Learned estimates of DFT results

With ML-r2SCAN+rVV10, we obtain for K2PdCl4F2 (P21) a mean electron effective mass of 1.53 electron masses.

With ML-r2SCAN+rVV10, we obtain for Sr2Dy2S5 (Cmce) a mean electron effective mass of 0.76 electron masses.

Calculations on AgCaPtF6 (P42nm) with ML-r²SCAN yield a mean electron effective mass of 5.5 electron masses.

Calculations on K2AgSbS3 (P213) with ML-r2SCAN+rVV10 yield a mean electron effective mass of 2.18 electron masses.